At the ML-DFT-r2SCAN level, Ca1 In4 Ir2 La6 Mg9 Nb5 (#99) shows a density of states at the Fermi level of 0.703 per eV per atom.

At the ML-DFT-r2SCAN level, Cr1 Gd3 Ge3 Mn3 Sr3 (#123) shows a density of states at the Fermi level of 0.289 per eV per atom.

According to ML-DFT-r2SCAN, Ag1 Ba1 Ni2 Zn1 (#119) has a density of states at the Fermi level of 0.534 per eV per atom.

At the ML-DFT-r2SCAN level, C2 Cr3 Hf1 S2 (#156) shows a density of states at the Fermi level of 0.205 per eV per atom.

At the ML-DFT-r2SCAN level, CuGeAsSe (Pmn21) shows a density of states at the Fermi level of 0.0423 per eV per atom.

According to ML-DFT-r2SCAN, Ir1 Mg1 Sc1 Y1 (#216) has a density of states at the Fermi level of 0.639 per eV per atom.

At the ML-DFT-r2SCAN level, Mo2 O6 Sr1 (#83) shows a density of states at the Fermi level of 0.176 per eV per atom.

At the ML-DFT-r2SCAN level, Gd9ZnGa3Pt5 (Pmmm) shows a density of states at the Fermi level of 0.541 per eV per atom.

At the ML-DFT-r2SCAN level, Mg1 Ru4 Sc2 Te1 (#29) shows a density of states at the Fermi level of 0.583 per eV per atom.

At the ML-DFT-r2SCAN level, In1 Mg4 Pd1 (#140) shows a density of states at the Fermi level of 0.356 per eV per atom.

At the ML-DFT-r2SCAN level, Ga3 Nb1 (#44) shows a density of states at the Fermi level of 0.316 per eV per atom.

According to ML-DFT-r2SCAN, Mo2 Si5 Zr5 (#12) has a density of states at the Fermi level of 0.440 per eV per atom.

According to ML-DFT-r2SCAN, Nb2MoNi9 (P4/mmm) has a density of states at the Fermi level of 0.79 per eV per atom.

According to ML-DFT-r2SCAN, Ca3 Fe2 Ga3 (#11) has a density of states at the Fermi level of 0.479 per eV per atom.

At the ML-DFT-r2SCAN level, Al1 Ca1 In1 (#189) shows a density of states at the Fermi level of 0.184 per eV per atom.

At the ML-DFT-r2SCAN level, S4 Sc6 Ta1 (#63) shows a density of states at the Fermi level of 0.576 per eV per atom.

At the ML-DFT-r2SCAN level, In6 La3 Pt3 Ru1 Sn5 (#13) shows a density of states at the Fermi level of 0.385 per eV per atom.

At the ML-DFT-r2SCAN level, Ge1 Mg2 (#11) shows a density of states at the Fermi level of 0.127 per eV per atom.

At the ML-DFT-r2SCAN level, AgPtZn2 (Cmcm) shows a density of states at the Fermi level of 0.268 per eV per atom.

According to ML-r2SCAN+rVV10, As1 Au1 Bi1 (#8) has a density of states at the Fermi level of 0.313 per eV per atom.

According to ML-DFT-r2SCAN, Ag1 V1 Zr1 (#74) has a density of states at the Fermi level of 0.88 per eV per atom.

At the ML-DFT-r2SCAN level, As1 Bi1 Co1 Ga3 Tl9 (#12) shows a density of states at the Fermi level of 0.375 per eV per atom.

At the ML-r2SCAN+rVV10 level, Al1 Rh4 Sc6 (#63) shows a density of states at the Fermi level of 0.492 per eV per atom.

According to ML-DFT-r2SCAN, Au1 Ir1 Nb1 Zn1 (#47) has a density of states at the Fermi level of 0.499 per eV per atom.